Rough figures, taken from calculations and perturbed at random

approximate r2SCAN gives Si hopping between interstitial positions in monoclinic hafnium(IV) oxide (HfO2) (P21/c) (monoclinic, charge state +4) a migration barrier (within the (1 0 0) plane) of 2.05 eV.